Ba2U2O7 (Fd-3m), Ba-on-O antisite
functional: ML-r²SCAN+rVV10 with HSE06 band edges
remark: further charges may be stable
(0/+1) charge transition level above the VBM: 2.43 eV

CuZn on Si(111), with segregated Ga
functional: ML-DFT (r2SCAN)
energy per unit interface area: 0.75 J m-2

monolayer WS2 on ZrSiTe
functional: ML-r²SCAN+rVV10
unrelaxed W_sep: 0.28 J m-2

Si0.89Pb0.11O1.89 glass
functional: ML-DFT (r2SCAN)
remark: a learned potential made the glass
low-frequency dielectric constant: 4.93

ordered Ba0.5Sr0.5GdYO4 (P-1), (1-10) surface
functional: ML-DFT (r2SCAN)
ionization energy: 4.57 eV

ordered Ba0.5Sr0.5O2 (I4/mmm)
functional: ML-DFT (r2SCAN)
estimated band-gap energy: 2.99 eV

P63/mmc Ru(10-10) on I4/m Nb5Se4(110)
functional: ML-r²SCAN+rVV10
remark: this method failed a lab check
work of separation per unit area: 2.65 J m-2

2L-TaFeTe4
functional: ML-r²SCAN+rVV10
remark: this method failed a lab check
separation energy per unit area: 0.360 J m-2

AuSb (P6_3/mmc)
functional: ML-r²SCAN+rVV10
modulus of rigidity: 19.7 GPa

Pt(110)–1L-MoTe2 interface
functional: ML-r²SCAN+rVV10
unrelaxed W_sep: 1.77 J m-2

Sc6Ti4MnB3C9 (P4/nmm)
functional: ML-DFT (r2SCAN)
modulus of rigidity: 125 GPa

Pd13Sn2 (P-1), (113) surface
functional: ML-DFT (PBEsol)
electron work function: 5.10 eV

amorphous Si50Ta27Sr23 oxide
functional: ML-DFT (r2SCAN)
remark: a learned potential made the glass
E_form: -3.05 eV/atom

CaSb (Cmcm), (101) surface
functional: ML-DFT (r2SCAN)
electron work function: 3.99 eV

Ba8Rh2Ir (C2/m), (100) surface
functional: ML-RPBE
DFT (RPBE) adsorption energy for H*: -0.53 eV

P-43m Cu3TaSe4(100) on Fd-3m La2Sn2O7(100)
functional: ML-r²SCAN+rVV10 with HSE06 band edges
valence-band offset (Cu3TaSe4 minus La2Sn2O7): 1.26 eV